ML-r2SCAN+rVV10 gives Mg2Zn2Se3S [P6_3mc] an effective mass of holes of 1.12 m0.
ML-r2SCAN+rVV10 predicts that K2ZnPo2 [Ibam] has an effective mass of holes of 1.41 m0.